Estimates from a network trained on simulations for materials that may not exist

Dy3Au3Sb4 (I-43d), Dy on Au's site | ML-r²SCAN with HSE06 band edges (remark: further charges may be stable; 4f levels left out) | transition level above valence band (+1/0) 0.9 eV
orthorhombic SrLiSb (Pnma), point defect Li<sub>Sr</sub> | ML-DFT-HSE06 (remark: further charges may be stable) | transition level above valence band (+1/0) 0.0 eV
monoclinic BeRb<sub>2</sub>SiS<sub>4</sub> (C2/c), point defect Be<sub>Rb</sub> | ML-DFT-HSE06 (remark: further charges may be stable) | transition level above valence band (+1/0) 2.6 eV
BaRaCa2Se4 (I41/amd), Gd on Ca's site | ML-DFT-HSE06 (remark: further charges may be stable; 4f levels left out) | transition level above valence band (+1/0) 2.8 eV
rhombohedral SbI<sub>3</sub> (antimony(III) iodide) (R-3), point defect H<sub>i</sub> | ML-DFT-HSE06 (remark: further charges may be stable) | transition level above valence band (+1/0) 1.4 eV
triclinic AlZn<sub>3</sub>AgS<sub>5</sub> (P1), point defect Zn<sub>Ag</sub> | ML-DFT-HSE06 (remark: further charges may be stable) | transition level above valence band (+1/0) 3.2 eV
monoclinic Ag<sub>3</sub>SbSe<sub>2</sub>S<sub>2</sub> (C2), point defect H<sub>i</sub> | ML-DFT-HSE06 (remark: further charges may be stable) | transition level above valence band (+1/0) 1.0 eV
monoclinic AgInW<sub>2</sub>O<sub>8</sub> (silver indium tungsten oxide) (C2/c), point defect V<sub>O</sub> | ML-DD-RSH-CAM (remark: further charges may be stable) | transition level above valence band (+1/0) 2.8 eV
orthorhombic Ti<sub>2</sub>CaO<sub>5</sub> (Cmcm), point defect Ca<sub>i</sub> | ML-DFT-HSE06 (remark: further charges may be stable) | transition level above valence band (+1/0) 4.2 eV
α-bismuth orthotantalate, point defect Cr<sub>Ta</sub> | ML-DFT-HSE06 (remark: further charges may be stable) | transition level above valence band (+1/0) 1.1 eV
hexagonal SnS<sub>2</sub> (stannic sulfide) (P6<sub>3</sub>mc), point defect H<sub>i</sub> | ML-DFT-HSE06 (remark: further charges may be stable) | transition level above valence band (+1/0) 2.0 eV
tetragonal Cd<sub>5</sub>OSe<sub>4</sub> (I-4m2), point defect F<sub>O</sub> | ML-DFT-HSE06 (remark: further charges may be stable) | transition level above valence band (+1/0) 1.2 eV